{"compound": "crystalline Nb3YC4 on a-Al2O3", "method": "ML-r²SCAN", "remark": "a learned potential made the glass; this method failed a lab check", "effective gate work function φm,eff [eV]": 3.8}
{"compound": "orthorhombic Ni2TaB", "space_group": "Pnma", "method": "ML-r²SCAN", "estimated band gap [eV]": 0.0}
{"compound": "amorphous Y0.37Al0.33Sn0.25B0.05O0.666N0.64", "method": "ML-r²SCAN+rVV10", "remark": "a learned potential made the glass", "Young's modulus E [GPa]": 122}
{"compound": "trigonal Ga2Mg2Te2S3", "space_group": "P-3m1", "method": "ML-r²SCAN and r²SCAN+rVV10", "ion-clamped dielectric constant": 6.5}
{"compound": "triclinic C18H14N8", "space_group": "P-1", "method": "ML-HSE06", "estimated band gap [eV]": 3.9}
{"compound": "Si0.5625Ge0.4375/Si0.6875Ge0.3125 on Si(001)", "method": "ML-HSE06 + SOC", "remark": "this method failed a lab check", "valence-band edge of Si0.5625Ge0.4375 above that of Si0.6875Ge0.3125 [eV]": 0.1}
{"compound": "Cu2RuSe5", "space_group": "P1", "method": "ML-r²SCAN", "estimated band gap [eV]": 0.0}
{"compound": "Zr2SiO6", "space_group": "P42/mnm", "system": "(100) surface", "method": "an ML model of the study of adsorption in HSE06 (starting from r²SCAN's structures)", "CH3 adsorption energy (HSE06) [eV]": 1.4}
{"compound": "rhombohedral La6Si12Te3Ir11Pt6", "space_group": "R3m", "method": "ML-r²SCAN", "plasma energy ħω_p [eV]": 2.6}
{"compound": "Y5Ti3Bi4Sb4", "space_group": "P42nm", "method": "ML-r²SCAN", "compression modulus [GPa]": 71}
{"compound": "amorphous 40.8Ta2O5-39.4HfO2-19.7SiO2 (mol%)", "method": "ML-r²SCAN+rVV10", "remark": "a learned potential made the glass", "gravimetric density [g/cm^3]": 7.2}
{"compound": "orthorhombic Pd2Ti", "space_group": "Immm", "system": "(001) surface plane", "method": "ML-r²SCAN", "E_surf [J/m2]": 1.9}
{"compound": "orthorhombic ordered ZrSi1.75Sn0.25", "space_group": "Cmcm", "system": "(110) surface plane", "method": "ML-PBEsol", "E_vac − EF [eV]": 4.2}
{"compound": "W", "space_group": "Pm-3n", "system": "dilute Si solute", "method": "ML-r²SCAN", "impurity solution energy relative to its pure element [eV]": 0.2}
{"compound": "orthorhombic In2MgSrO5", "space_group": "Pnnm", "method": "ML-r²SCAN", "static dielectric constant κ": 15}
{"compound": "ScReRu", "space_group": "Cmcm", "system": "(110) surface", "method": "ML-r²SCAN", "E_surf [J/m2]": 2.5}